# Approximate values from a learned model for materials that may not exist

| compound | symmetry | functional | estimated E_onset − Eg [eV] |
|---|---|---|---|
| Ba2CaBi2 | Ibam | ML-r2SCAN shifted to the HSE06 gap+SOC | 0.174 |
| KGa2P5O16 | Pc | ML-r2SCAN shifted to the HSE06 gap | 0.916 |
| Ce3Tl3Fe4Ge6O24 | Cm | ML-r2SCAN+U shifted to the HSE06 gap | 0.679 |
| Cu₂MnSiTe₄ | I4̄2m, No. 121 | ML-r2SCAN+rVV10 shifted to the HSE06 gap | 0.136 |
| lithium tantalum selenide Li₃TaSe₄ | P4̄3m, No. 215 | ML-r2SCAN+rVV10 shifted to the HSE06 gap | 0.216 |
| CuInI3Br | P1 | ML-r2SCAN+rVV10 shifted to the HSE06 gap | 0.063 |
| Cs2ScYSe4 | P2/m | ML-r2SCAN+rVV10 shifted to the HSE06 gap | 0.584 |
| P2Ti7O17 | P4mm | ML-r2SCAN+U shifted to the HSE06 gap | 0.172 |
| P₂₂H₁₃ClN₂ | P1̄, No. 2 | ML-r2SCAN+rVV10 shifted to the HSE06 gap | 0.114 |
| Cs2AgMoF6 | Fm-3m | ML-r2SCAN+U shifted to the HSE06 gap | 1.638 |
| Ba4Nb4Te9Ru3C4 | Cc | ML-r2SCAN+rVV10 shifted to the HSE06 gap | 0.243 |
| rubidium sodium cadmium chloride RbNaCdCl₄ | P2₁/m, No. 11 | ML-r2SCAN+rVV10 shifted to the HSE06 gap | 0.087 |
| C₁₅H₁₅PO₂ | P1̄, No. 2 | ML-r2SCAN+rVV10 shifted to the HSE06 gap | 0.047 |
| CeZn(AsO₄)₂ | I4̄m2, No. 119 | ML-r2SCAN shifted to the HSE06 gap | 0.077 |
| Co2HNpO4 | P2/m | ML-r2SCAN shifted to the HSE06 gap | 0.152 |
| potassium lithium hafnium fluoride KLiHfF₆ | P1̄, No. 2 | ML-r2SCAN shifted to the HSE06 gap | 0.132 |